Na4MgCd8In4Hg3S20 in Pmmn / ML-r2SCAN / predicted band gap: 1.36 eV
SrNiPdAs2 in P4/nmm / ML-r2SCAN / predicted band gap: 0.00 eV
Zr7AlNi28 in P-31m / ML-r2SCAN / plasma frequency: 2.22 eV
Te13H18C13N6O4 in P2_1 / ML-r2SCAN and r2SCAN+rVV10 / static dielectric constant: 10.3
IrCoB4 in P6/mmm / ML-r2SCAN / formation energy: -0.03 eV/atom
SmY2Sb9S18 in R3m, (11-20) surface / ML-r2SCAN+rVV10 / surface energy: 0.52 J/m2
Fe5Se4 in I4/m, (110) surface / ML-r2SCAN / work function: 4.42 eV
Co3CrSe4 in P-43m / ML-r2SCAN / formation energy: -0.35 eV/atom
monolayer GaS on Re(0001) / ML-r2SCAN+rVV10 / unrelaxed work of separation: 1.08 J/m²
copper arsenate in P2_1/c / ML-HSE06 / electronic permittivity: 3.71
SrInSiH in P3m1, (11-20) surface / ML-r2SCAN+rVV10 / ionization potential: 4.06 eV
Cr3AsW in Cmcm / ML-HSE06 / predicted band gap: 0.00 eV
a-Si28.2B7.1O60.2N4.5 / ML-r2SCAN+rVV10 (remark: a learned potential made the glass) / Young's modulus: 64 GPa
Tl2Ni2(SO4)3 in P2_13 / ML-GW (G0W0@r2SCAN) / predicted band gap: 5.69 eV
Sb3Co7 in P4/mmm, (113) surface / ML-r2SCAN+rVV10 / work function: 4.49 eV
Al0.6875Ga0.3125As/Si0.03125Ge0.96875 (substrate: AlAs(001)) / ML-HSE06 + SOC (remark: this method failed a lab check) / hole barrier from the first layer into the second: -1.01 eV